Estimates, from a fitted model

# ML-estimated thermal conductivity [W/(m K)]; ML-estimated Young modulus [GPa]; ML-estimated formation enthalpy [eV/atom]; ML-estimated bulk modulus [GPa]
CaSnP2 4.46 52 -0.64 49.4
LiDySiO4 3.33 152 -3.36 122
NbTl3Se4 0.347 22.1 -0.58 24.0
Ca2PdSi2 12.5 104 -0.72 69
TaSOF9 1.02 17.4 -2.52 10.5
NaAg5Te3 0.223 30.3 -0.28 40.2
Zn3InGaSb4 3.19 71 -0.14 52
PrNiSb 7.3 99 -0.94 82
TiO0.096N0.864 27.7 420 -1.87 280
LiFe2Mo2H3O10 1.74 64 -1.70 55
Zr4Ga2S13 3.50 56 -1.45 40.1
PrAsS2O 1.57 69 -1.80 58
Zn0.94Cd0.06Te 6.0 59 -0.59 49.5
lithium tetraselenophosphate (Li3PSe4) 1.76 24.8 -0.89 27.4
In0.8B0.2As 4.59 82 -0.15 71
Fe2Co 111 211 -0.08 171
Mo0.62W0.38 136 361 -0.04 286
Hf2AuSCl9 0.84 17.7 -1.52 14.2
ErKSb 3.85 48.5 -0.78 35.2
SbTe2Pd2 14.5 57 -0.40 59
Tl9Bi0.9Cr0.1Te6 0.441 34.5 -0.27 27.6
Zn0.98Be0.02Se 9.4 77 -0.86 65
Cd0.7Mn0.3Te 1.74 35.5 -0.50 38.1
La6Pb2S11 1.00 82 -2.03 67